RuLa4N [C2/m, monoclinic], (0 1 0)-oriented surface | ML-r²SCAN+rVV10 | surface energy per unit area: 0.8 J/m^2
InFeMg3N4 [P-42m, tetragonal], (1 1 0)-oriented surface | ML-r2SCAN meta-GGA | surface energy per unit area: 1.4 J/m^2
RhIn2Si [P4/mmm, tetragonal] | ML-r2SCAN meta-GGA | intraband plasma frequency: 6.2 eV
interface of LaScO3 with PbTiO3 grown on AgNbO3(001) | an ML model of a dielectric-dependent hybrid + SOC (remark: this method failed a lab check) | conduction-band edge of the second layer above that of the first layer: -2.8 eV
P21/m TiS3(10-1) on I-42d AgGaSe2(103) | ML-r²SCAN+rVV10 with HSE06 band edges | valence-band edge of the film above that of the substrate: 0.2 eV
Bi5ZnK6 [P21/m, monoclinic] | ML-r²SCAN+rVV10 | predicted band gap: 0.0 eV
Sn2Pd2S15 [P1, triclinic] | ML-r²SCAN and r²SCAN+rVV10 | high-frequency dielectric constant: 7.3
ScNiSr2PO3 [P4/nmm, tetragonal], (1 0 0)-oriented surface | ML-r2SCAN meta-GGA | surface energy per unit area: 1.0 J/m^2
interface of β-AlGaO3 with β-(InxGa1−x)2O3 (x = 0.125) grown on β-Al1.5Ga0.5O3(−201) | an ML model of a dielectric-dependent hybrid + SOC (remark: this method failed a lab check) | valence-band edge of the first layer above that of the second layer: -0.4 eV
amorphous SiO2/HfO2 with a dipole layer of Ta oxide (3.6×10¹⁴ cations/cm²) | ML-r2SCAN meta-GGA (remark: a learned potential made the glass; this method failed a lab check; the HfO2 is largely crystalline) | threshold voltage shift ΔVth: -0.22 V
trigonal SrMg2Bi2(10-11)/Ba2B2O5(001) (P21/c) stack | ML-r²SCAN+rVV10 with HSE06 band edges | valence-band edge of the film above that of the substrate: 4.3 eV
Be4AlHC2O [P63mc, hexagonal] | ML-r2SCAN meta-GGA | optical dielectric constant calculated with r2SCAN: 5.7